{"formula": "Ca2CoSbSe6", "sg": "I4/mmm, #139", "xc": "ML-r²SCAN+U", "remark": "without LO-TO splitting", "top zone-centre optical mode [cm⁻¹]": 280}
{"formula": "GeSb4Te7", "sg": "P-3m1, #164", "xc": "ML-r²SCAN+rVV10", "remark": "without LO-TO splitting", "top zone-centre optical mode [cm⁻¹]": 176}
{"formula": "Hf3V4Pb2N7", "sg": "Fd-3m, #227", "xc": "ML-r²SCAN", "remark": "without LO-TO splitting", "top zone-centre optical mode [cm⁻¹]": 709}
{"formula": "Co2TaSbO8", "sg": "Cmmm, #65", "xc": "ML-r²SCAN", "remark": "without LO-TO splitting", "top zone-centre optical mode [cm⁻¹]": 835}